Machine-learning estimates for materials that may not exist.

compound, method, electron barrier [eV]
CoAl(110) on YAlO3(100) (orthorhombic perovskite structure), ML-r2SCAN+rVV10 with HSE06 band edges, 3.23
interface between Bi(0001) and LaGaO₃(120) (orthorhombic perovskite structure), ML-r2SCAN+rVV10 with HSE06 band edges, 2.37
interface between La(111) and SrO-terminated SrTiO₃(001) (cubic perovskite structure), ML-r2SCAN+rVV10 with HSE06 band edges, 0.05
interface between CoAl(110) and AlF₃(11−20) (rhombohedral trifluoride structure), ML-r2SCAN+rVV10 with HSE06 band edges, 2.31